Estimates for ideal, clean interfaces

cubic TiW(110) [bcc (110)]/tetragonal FeNi(101) was studied in estimated r²SCAN+rVV10, where its work of separation equals 4.81 J/m2.
Within estimated r²SCAN+rVV10, trigonal palladium ditelluride (0001)/hexagonal gallium nitride (10-10) (remark: this method failed a lab check: work of separation) is found to have a work of separation of 0.75 J/m2.
Within estimated r²SCAN+rVV10, cubic rhodium(100)/cubic tantalum carbide (100) is found to have a work of separation of 3.81 J/m2.
cubic niobium-germanium(111)/hexagonal molybdenum ditelluride (0001) was studied in estimated r²SCAN+rVV10 (remark: this method failed a lab check: work of separation), where its work of separation equals 1.35 J/m2.
cubic neodymium monotelluride (100)/orthorhombic platinum digermanide (010) was studied in estimated r²SCAN+rVV10, where its work of separation equals 1.39 J/m2.
Within estimated r²SCAN+rVV10, Fd-3m YPt2(110) on P-4m2 InGaSb2(112) [zincblende (110)] (remark: this method failed a lab check: work of separation) is found to have a work of separation of 2.12 J/m2.
Within estimated r²SCAN+rVV10, cubic gallium nitride (111)A/hexagonal molybdenum ditelluride (0001) is found to have a work of separation of 0.57 J/m2.
Within estimated r²SCAN+rVV10, orthorhombic Ti9Se2(100)/cubic TbZn(100) is found to have a work of separation of 3.17 J/m2.
Within estimated r²SCAN+rVV10, orthorhombic lanthanum gallate (100)/tetragonal InGaP2(112) [zincblende (110)] is found to have a work of separation of 1.52 J/m2.
cubic ZrIr3(111)/hexagonal hafnium diboride (0001) was studied in estimated r²SCAN+rVV10, where its work of separation equals 5.91 J/m2.
rhombohedral bismuth telluride (0001)/cubic barium oxide (100) was studied in estimated r²SCAN+rVV10, where its work of separation equals 0.34 J/m2.
hexagonal NdGa2(0001)/tetragonal tin(110) was studied in estimated r²SCAN+rVV10, where its work of separation equals 2.09 J/m2.